# Machine-learning estimates for materials that may not exist

According to ML-r²SCAN, Sr2Mg2GaAlO7 (space group Ima2) has an energy of formation of -2.92 eV per atom. According to ML-r2SCAN on a learned potential's paths, V_Zn migration in BiZnO3 (space group P-1) (ion charge: 2, path: the easiest) has a migration barrier of 2.05 eV. According to ML-r2SCAN+rVV10, amorphous Mg57B43 oxynitride with 25% N (remark: a learned potential made the glass) has a Young's modulus of 102 GPa. At the ML-HSE level, TlKBr2 (space group Fd-3m) shows an estimated band gap of 4.21 eV. According to ML-HSE, Ba5Cr3O12Cl (space group P63) has an estimated band gap of 2.29 eV. According to ML-r2SCAN+rVV10, bilayer MgBr2(H2O)2 (remark: this method failed a lab check) has a work of separation of 0.368 J/m². According to ML-HSE06 with spin-orbit coupling, Sn2GeAs4 (space group I-42m) has an estimated band gap of 0.44 eV. At the ML-r2SCAN with hybrid band edges level, Zn0.6Hf0.4O1.4 in contact with monolayer MoTe2 (remark: a learned potential made the glass; this method failed a lab check) shows an electron barrier of 1.10 eV. According to ML-r²SCAN, CaSc3Al8 (space group P3m1) has an energy of formation of -0.45 eV per atom. According to ML-r²SCAN, a (100)-oriented surface of BaYbMg3F10 (space group P21/c) has an ionization potential of 2.39 eV. According to ML-r²SCAN, LaY2Te4Se2 (space group Cm) (remark: without LO-TO splitting) has a top optical phonon of 188 cm⁻¹. According to ML-r²SCAN, amorphous Ta18In19S46Se17 (remark: a learned potential made the glass) has a static dielectric constant of 18.9. At the ML-r2SCAN+rVV10 with HSE06 band edges level, a substitutional vanadium impurity at the Mo site in MoS2 (space group P63/mmc) (under the most favorable growth conditions for the defect) (remark: further charges may be stable) shows a formation energy with Fermi level in mid gap of -0.26 eV. According to an ML model of the study of a defect (r2SCAN+rVV10, against HSE06's band edges), a substitutional Li impurity at the Mg site in MgGeSb2 (space group I-42d) (remark: further charges may be stable) has a defect's formation energy in mid-gap, under the growth that favours it of 0.42 eV. According to ML-HSE, amorphous Te oxynitride with 37% N (remark: a learned potential made the glass) has an estimated gap with tail states of 2.48 eV. At the ML-r2SCAN+rVV10 with HSE06 band edges level, TiSi2(001) (Fddd) deposited on hexagonal CuAlO2(10-10) (remark: this method failed a lab check) shows an electron barrier of 1.30 eV. At the ML-HSE level, N on O's site in MgSn(BO3)2 (space group R-3) (remark: further charges may be stable) shows a transition level above valence band (+1/0) of 1.52 eV. At the ML-r²SCAN level, a neutral Zr vacancy in Zr26Ir21Cu5Sn26 (space group R3) (Zr-rich) shows a defect formation energy of 1.64 eV. According to ML-r2SCAN+rVV10 with HSE06 band edges, a Mg vacancy in Mg2Cd3OS4 (space group I-4m2) (under the most favorable growth conditions for the defect) (remark: further charges may be stable) has a formation energy with Fermi level in mid gap of 3.15 eV. According to ML-r²SCAN, Mn4GaSiC2 (space group P-6m2) has a shear modulus of 104 GPa. According to ML-r2SCAN+rVV10 with HSE06 band edges, cubic VRh3(111) deposited on cubic ZnS(110) (remark: this method failed a lab check) has an electron barrier of 1.05 eV. According to ML-r²SCAN, MgTi3O (space group Cmcm) has an energy of formation of -1.07 eV per atom. At the ML-r2SCAN with HSE06 band edges level, a substitutional Sc impurity at the Hf site in Hf2Ni2GaBi (space group I-42d) (under the most favorable growth conditions for the defect) (remark: further charges may be stable) shows a formation energy with Fermi level in mid gap of 0.56 eV. At the ML-r²SCAN level, Lu4Zr3O12 (space group P-1) shows a bulk modulus of 181 GPa.